Machine-learning estimates, not calculations

Q: What does ML-predicted r²SCAN+rVV10 give for a HoRh (110)/ThCl4 (101) stack (remark: this method failed a lab check: work of separation)?
A: The work of separation is 0.91 J/m².

Q: What does ML-predicted r²SCAN+rVV10 give for a Th3N4 (01-15)/AlP (110) stack?
A: The work of separation is 1.42 J/m².

Q: What does ML-predicted r²SCAN+rVV10 give for a Nb3Au (100)/TaNi2 (112) stack?
A: The work of separation is 4.59 J/m².

Q: What does ML-predicted r²SCAN+rVV10 give for a monoclinic MoO2 (010)/LiPd (0001) stack?
A: The work of separation is 2.61 J/m².

Task: estimate the ML-predicted r²SCAN+rVV10 result for a CoPt (101)/RuO2 (100) stack.
Answer: work of separation 2.27 J/m²

Task: estimate the ML-predicted r²SCAN+rVV10 result for a KMgF3 (100)/Sr2Si (001) stack.
Answer: work of separation 0.71 J/m²

Task: estimate the ML-predicted r²SCAN+rVV10 result for a Li2PdO2 (011)/Bi4O7 (010) stack.
Answer: work of separation 1.01 J/m²

Q: What does ML-predicted r²SCAN+rVV10 give for a VN (100)/ZnAl2Te4 (100) stack (remark: this method failed a lab check: work of separation)?
A: The work of separation is 0.38 J/m².

Task: estimate the ML-predicted r²SCAN+rVV10 result for a Ni2B (101)/CuAl2 (211) stack.
Answer: work of separation 3.87 J/m²

Q: What does ML-predicted r²SCAN+rVV10 give for I4/mmm Pt2Si(112) on Pm-3m HoRh(100)?
A: The work of separation is 3.81 J/m².

Task: estimate the ML-predicted r²SCAN+rVV10 result for Fm-3m AcH2(110) on Pm-3m LuMg(100).
Answer: work of separation 1.48 J/m²

Q: What does ML-predicted r²SCAN+rVV10 give for a BiCuS2 (001)/tetragonal BaTiO3 (210) stack?
A: The work of separation is 0.71 J/m².

Task: estimate the ML-predicted r²SCAN+rVV10 result for a PtO2 (100)/SnSe (010) (Cmcm) stack.
Answer: work of separation 1.83 J/m²

Q: What does ML-predicted r²SCAN+rVV10 give for a monoclinic MoO2 (100)/MgCN2 (01-12) stack (remark: this method failed a lab check: work of separation)?
A: The work of separation is 1.37 J/m².

Q: What does ML-predicted r²SCAN+rVV10 give for a Ta2Se (001)/Zr2InN (0001) stack?
A: The work of separation is 1.97 J/m².

Task: estimate the ML-predicted r²SCAN+rVV10 result for a Mg (0001)/Ta4N5 (100) stack.
Answer: work of separation 1.96 J/m²

Q: What does ML-predicted r²SCAN+rVV10 give for a SrH2 (011)/Cu2ZnGeSe4 (101) stack?
A: The work of separation is 1.04 J/m².

Task: estimate the ML-predicted r²SCAN+rVV10 result for the interface between Y (0001) and rock salt-structured VN (110) (remark: this method has passed no lab check, and failed one on pairs that react).
Answer: work of separation 3.84 J/m²

Task: estimate the ML-predicted r²SCAN+rVV10 result for Pm-3m YPt3(100) on Pm-3m TmMg(110).
Answer: work of separation 4.4 J/m²

Q: What does ML-predicted r²SCAN+rVV10 give for Fm-3m Ag(110) on Immm LiC(112) (remark: this method failed a lab check: work of separation)?
A: The work of separation is 0.89 J/m².

Task: estimate the ML-predicted r²SCAN+rVV10 result for a Ni3P (110)/cubic CdS (100) stack (remark: this method failed a lab check: work of separation).
Answer: work of separation 1.13 J/m²

Task: estimate the ML-predicted r²SCAN+rVV10 result for the interface between Ce (111) and ζ-Fe2N-structured V2C (110) (remark: this method has passed no lab check, and failed one on pairs that react).
Answer: work of separation 3.31 J/m²

Q: What does ML-predicted r²SCAN+rVV10 give for a BiCuS2 (001)/RuSb2 (010) stack?
A: The work of separation is 0.47 J/m².

Task: estimate the ML-predicted r²SCAN+rVV10 result for a V2B3 (010)/La2O2Se (0001) stack (remark: this method failed a lab check: work of separation).
Answer: work of separation 1.76 J/m²